Machine-learning estimates, not calculations

surrogate r2SCAN+rVV10 predicts that a rhombohedral Al2O3 (01-12)/YFeO3 (110) junction has a work of separation per unit area of 2.4 J/m2.

surrogate r2SCAN+rVV10 gives C2/c SrGa4O7(001) on R-3c PrAlO3(11-20) a work of separation per unit area of 1.8 J/m2.